{"compound": "Tb₃V₁₂Fe₁₆Ge₈", "space_group": "P6̄m2", "method": "ML-HSE06 hybrid DFT", "remark": "4f levels left out", "estimated band gap [eV]": 0.00}
{"compound": "zinc carbodiimide", "space_group": "I4̄2d", "system": "H at an interstitial site", "method": "an ML model of the study of a defect (r2SCAN, against HSE06's band edges)", "remark": "further charges may be stable", "defect formation energy for a midgap Fermi level, minimized over the allowed atomic chemical potentials [eV]": 1.78}